Estimates, from a fitted model

# ML-estimated formation enthalpy [eV per atom]; ML-estimated characteristic Debye temperature [K]; ML-estimated melting point [K]
Pd-Ni compound Pd2Ni3 [I4/mmm, tetragonal] | -0.03 360 1589
AsF3 | -2.2 190 299
In7Se16 (indium selenide) | -0.45 170 947
LiKGeF6 | -3.0 310 834
ZnNbH3O5 | -1.8 420 968
Sc-Os-Rh compound Sc13Os4Rh4 | -0.67 300 1603
SmTe2 | -1.4 210 1664
YP2 (yttrium phosphide) | -1.2 410 1713
Ni-Mg compound Ni5Mg24 | -0.06 380 881
Au-Sn compound Au2Sn | -0.12 160 848
Co9H10 (cobalt hydride) | 0.00 610 1060
Ti-Fe-Pt compound Ti5Fe3Pt6 | -0.71 300 1678
SeF4 | -1.7 180 250
CsF2 [Pbca] | -2.0 140 567
ZnS0.19O0.81 | -1.6 390 1938
LaBa2 [Imma] | -0.01 110 1001
Na3VO4 (sodium vanadium oxide) [C2/c, monoclinic] | -2.3 430 1182
TeTi2O6 | -2.5 460 1505
RbMnSe4 (rubidium manganese selenide) | -0.71 150 860
Fe2TeO4 | -1.4 350 1286
MgSeO4 | -1.7 480 1164
WO4 (tungsten oxide) | -1.6 230 667
SiH4 | 0.03 220 104
SeN | 0.61 170 391
FeIO [Pmmn] | -1.1 210 1120
LiNdF4 (lithium neodymium fluoride) | -4.0 370 1132
NiH4F2O2 | -1.5 450 633
SbP | -0.04 250 916
ordered Ca0.5Sr0.5F2 | -4.2 420 1548
SbF5 | -2.3 230 374
FeGaBiSe4 | -0.48 190 1082
AsF | -1.2 180 430